Surrogate-model predictions

[estimated HSE06] AlN, complex formed by tungsten incorporated on the aluminum sublattice and scandium incorporated on the aluminum sublattice: complex binding energy (> 0 is attractive) for Sc_Al^{×} + W_Al^{×} ⇌ (Sc_Al–W_Al)^{×} = 0.24 eV
[ML-predicted HSE06] polar orthorhombic HfO2 [#29], complex formed by zirconium incorporated on the hafnium sublattice and molybdenum incorporated on the hafnium sublattice (remark: shallow levels aren't counted): E(1−/2−) - E_VBM = 5.18 eV
[ML-estimated HSE06] GaAs, complex formed by a carbon interstitial defect and a gallium antisite on the arsenic site (remark: shallow levels aren't counted): E_CBM - E(1−/2−) = 0.21 eV
[ML-estimated r²SCAN] In2O3 [#206], interstitial rhenium (Re_i) diffusion, bixbyite, q=+2: migration barrier = 1.52 eV